Estimates for ideal, clean interfaces

1. CsCuO (100) [Cmcm] deposited on Al2O3 (01-12) [R-3c]: ML-estimated r²SCAN+rVV10 work per unit area to separate the interface into two free surfaces 1.02 J m⁻²
2. SrGa4 (101) [I4/mmm] deposited on MgSiAs2 (100) [I-42d]: ML-estimated r²SCAN+rVV10 (remark: this method failed a lab check: work of separation) work per unit area to separate the interface into two free surfaces 1.5 J m⁻²
3. PtSe2 (0001) [P-3m1] deposited on RuAl (111) [Pm-3m]: ML-estimated r²SCAN+rVV10 work per unit area to separate the interface into two free surfaces 2.01 J m⁻²
4. W2C (101) [Pbcn] deposited on InSe (0001) [P-6m2]: ML-estimated r²SCAN+rVV10 (remark: this method failed a lab check: work of separation) work per unit area to separate the interface into two free surfaces 1.5 J m⁻²
5. AuZn (100) [Pm-3m] deposited on As2Te3 (001) [C2/m]: ML-estimated r²SCAN+rVV10 (remark: this method failed a lab check: work of separation) work per unit area to separate the interface into two free surfaces 1.16 J m⁻²
6. BN (110) [F-43m] deposited on KAgO (110) [I4/mmm]: ML-estimated r²SCAN+rVV10 work per unit area to separate the interface into two free surfaces 0.53 J m⁻²
7. P6/mmm YSi2(10-10) on P63/mmc CrSb(10-10): ML-estimated r²SCAN+rVV10 work per unit area to separate the interface into two free surfaces 1.5 J m⁻²
8. TaN (100) [Fm-3m] deposited on OsAl2 (101) [I4/mmm]: ML-estimated r²SCAN+rVV10 (remark: this method failed a lab check: work of separation) work per unit area to separate the interface into two free surfaces 3.41 J m⁻²
9. Al (110) [Fm-3m] deposited on Na2Se (111) [Fm-3m]: ML-estimated r²SCAN+rVV10 (remark: this method failed a lab check: work of separation) work per unit area to separate the interface into two free surfaces 0.43 J m⁻²
10. SrPd2 (111) [Fd-3m] deposited on DyH2 (111) [Fm-3m]: ML-estimated r²SCAN+rVV10 work per unit area to separate the interface into two free surfaces 1.54 J m⁻²
11. Pmmn CuTe(001) on P4/mbm KAlF4(001): ML-estimated r²SCAN+rVV10 (remark: this method failed a lab check: work of separation) work per unit area to separate the interface into two free surfaces 0.08 J m⁻²
12. Fm-3m Pt(100) on P42/mnm GeO2(100): ML-estimated r²SCAN+rVV10 (remark: this method failed a lab check: work of separation) work per unit area to separate the interface into two free surfaces 0.82 J m⁻²